Surrogate-model predictions

## NdGa2(10-12) [P6/mmm] on CdSe(110) [F-43m]
ML-estimated r2SCAN+rVV10 results
remark: this method failed a lab check: work of separation
work per unit area to separate the interface into two free surfaces: 1.5 J/m2

## W(110) [Im-3m] on Na2PtO2(011) [Immm]
ML-estimated r2SCAN+rVV10 results
remark: this method failed a lab check: work of separation
work per unit area to separate the interface into two free surfaces: 0.6 J/m2

## ZrS(001) [P4/nmm] on Ti3AlC(100) [Pm-3m]
ML-estimated r2SCAN+rVV10 results
work per unit area to separate the interface into two free surfaces: 2.3 J/m2

## Sb2Te(0001) [P-3m1] on ThRh3(111) [Pm-3m]
ML-estimated r2SCAN+rVV10 results
work per unit area to separate the interface into two free surfaces: 2.3 J/m2

## V3B2(100) [P4/mbm] on CuNbO3(110) [C2/m]
ML-estimated r2SCAN+rVV10 results
remark: this method failed a lab check: work of separation
work per unit area to separate the interface into two free surfaces: 2.9 J/m2

## BaMoO4(001) [I41/a] on Ba2ZnN2(001) [I4/mmm]
ML-estimated r2SCAN+rVV10 results
work per unit area to separate the interface into two free surfaces: 0.8 J/m2

## TiS3(10-1) [P21/m] on Ga2O3(01-12) [R-3c]
ML-estimated r2SCAN+rVV10 results
work per unit area to separate the interface into two free surfaces: 0.5 J/m2

## Sb2Te(0001) [P-3m1] on TiSi(001) [Pnma]
ML-estimated r2SCAN+rVV10 results
work per unit area to separate the interface into two free surfaces: 1 J/m2

## Ag(110) [Fm-3m] on MgAu(111) [Pm-3m]
ML-estimated r2SCAN+rVV10 results
work per unit area to separate the interface into two free surfaces: 2.2 J/m2

## TiSi(001) [Pnma] on BaCO3(001) [Pnma]
ML-estimated r2SCAN+rVV10 results
remark: this method failed a lab check: work of separation
work per unit area to separate the interface into two free surfaces: 1.3 J/m2

## Fm-3m NiSi2(110) on P63/mmc C(0001)
ML-estimated r2SCAN+rVV10 results
work per unit area to separate the interface into two free surfaces: 0.3 J/m2

## Pb2ZrTiO6(110) [I4mm] [perovskite (100)] on SnF4(001) [I4/mmm]
ML-estimated r2SCAN+rVV10 results
work per unit area to separate the interface into two free surfaces: 0.8 J/m2

## ZnTe(110) [F-43m] on BeSe(110) [F-43m]
ML-estimated r2SCAN+rVV10 results
work per unit area to separate the interface into two free surfaces: 0.2 J/m2

## Pm-3m RbCaF3(110) on Pnnm PtO2(010)
ML-estimated r2SCAN+rVV10 results
work per unit area to separate the interface into two free surfaces: 1.3 J/m2

## Fd-3m Ge(110) on Pnma GdScO3(100)
ML-estimated r2SCAN+rVV10 results
work per unit area to separate the interface into two free surfaces: 1.3 J/m2

## InP(100) [F-43m] on Cs2S(001) [Pnma]
ML-estimated r2SCAN+rVV10 results
work per unit area to separate the interface into two free surfaces: 0.7 J/m2